Rough figures, taken from calculations and perturbed at random.

For a system consisting of sample 14 of the contact of amorphous Ti₀.₅₀Si₀.₅₀ on silicon with Si replaced by As at plane 5, site 1 (4 Si neighbours), the approximate HSE06 + SOC segregation energy E_seg from the bulk is -0.3 eV.
For the Ga-on-Si substitution with 7 Ti and 1 Si neighbours in the film of the a-Ti₀.₅₀Si₀.₅₀-on-Si contact (site 5, sample 9), the segregation energy E_seg from the bulk expected from approximate HSE06 + SOC is -0.8 eV.
Entry for Ga for Ge in the film (site 6, with 7 Ti and 2 Si as neighbours) at a contact of amorphous Ti0.62(Si,Ge)0.38 on Si0.5Ge0.5, sample 4: approximate HSE06 (VASP, unrelaxed) segregation energy E_seg from the bulk = about -0.45 eV.
Going by approximate r²SCAN (Ansatz, unrelaxed), the segregation energy E_seg from the bulk for B for Ge in plane 1 (site 3, with 1 Ti, 2 Ge and 1 Si as neighbours) at a contact of amorphous Ti0.33(Si,Ge)0.67 on Si0.5Ge0.5, sample 2 should be about 0.45 eV.
If approximate HSE06 + SOC is used for In_Si at the a-Ti₀.₅₀Si₀.₅₀/Si contact (plane 2, site 2, 4 Si neighbours, wide sample 4), the resulting segregation energy E_seg from the bulk is about -2.4 eV.
Estimated segregation energy E_seg from the bulk for the amorphous Ti₀.₅₀(Si,Ge)0.50 contact to Si₀.₅Ge₀.₅ with Ge replaced by B at film site 3 (neighbouring atoms 4 Ti and 3 Si, wide sample 3) (approximate r²SCAN (VASP, relaxed, force limit: 0.01)): -0.8 eV.
Applied to the Al-doped a-Ti₀.₅₀Si₀.₅₀/Si contact (wide sample 9, dopant on Si site 5 in plane 1, coordination: 2 Ti + 3 Si), approximate HSE06 + SOC gives the segregation energy E_seg from the bulk as -1.80 eV.
The short answer is that the approximate HSE06 (VASP, unrelaxed) segregation energy E_seg from the bulk for P for Si in plane 1 (site 1, with 3 Ge and 1 Si as neighbours) at a contact of amorphous Ti0.50(Si,Ge)0.50 on Si0.5Ge0.5, sample 15 is -0.6 eV.
The approximate r²SCAN (Ansatz, unrelaxed, k points: 4) number for the segregation energy E_seg from the bulk of sample 26 of the contact of amorphous Ti₀.₅₀Si₀.₅₀ on silicon with Si replaced by As at plane 3, site 4 (4 Si neighbours) is about 0.0 eV.
The approximate HSE06 + SOC number for the segregation energy E_seg from the bulk of the B-on-Si substitution with 6 Ti and 1 Si neighbours in the film of the a-Ti₀.₅₀Si₀.₅₀-on-Si contact (site 10, sample 17) is -1.0 eV.
